Machine-learning estimates, not calculations

Compound, Theory, Remark, Work of separation [J m⁻²]
I4/m Nb5Se4(100) on P4/nmm HfSiS(001), estimated r²SCAN+rVV10, -, 0.19
P63/mmc ScAl3C3(0001) on P-3m1 Nd2O3(0001), estimated r²SCAN+rVV10, -, 1.66
CoSi2(111)/MgBr2(0001) junction, estimated r²SCAN+rVV10, this method failed a lab check: work of separation, 0.32
Fd-3m YPt2(100) on Pm-3n Nb3Sn(110), estimated r²SCAN+rVV10, -, 3.93
As(0001)/Ti2O3(11-20) junction, estimated r²SCAN+rVV10, -, 0.51
hexagonal CdS(11-20)/Ba2ZnBi2(010) junction, estimated r²SCAN+rVV10, -, 0.91
TiIr3(100)/ZnAs(001) junction, estimated r²SCAN+rVV10, this method failed a lab check: work of separation, 3.31
MgAg(111)/Ge(100) junction, estimated r²SCAN+rVV10, this method failed a lab check: work of separation, 1.72
F-43m BAs(111)B on R-3m RbHoO2(0001), estimated r²SCAN+rVV10, -, 0.53
trigonal Si3N4(10-10)/YScO3(001) junction, estimated r²SCAN+rVV10, -, 3.52
Rh(001)/NiSi(111), estimated r²SCAN+rVV10, "this method has passed no lab check, and failed one on pairs that react", 4.57
I4/mmm In(001) on Fm-3m Al(111), estimated r²SCAN+rVV10, -, 1.26
hexagonal NbN(10-10)/Ir3Ge7(100) junction, estimated r²SCAN+rVV10, -, 2
CuSe2(101)/SrSn(001) junction, estimated r²SCAN+rVV10, -, 1.62
YB12(100)/Sr(0001) junction, estimated r²SCAN+rVV10, -, 2.26
V2B3(010)/Bi2Te2Se(0001) junction, estimated r²SCAN+rVV10, this method failed a lab check: work of separation, 1.83